Machine-learning estimates, not calculations

{"compound": "tetragonal TiAlN₂(001) [rock salt (100)]/hexagonal Co(101̄0) junction", "method": "ML-estimated r2SCAN+rVV10", "work of separation [J/m2]": 3.35}